Estimated by a model fitted to DFT

2H-WS2, first-neighbour pair formed by the Al_W substitutional defect and the Be-on-W substitution
functional: estimated HSE06
association energy for Al_W(-1) + Be_W(0) → Al_W–Be_W(-1): 0.69 eV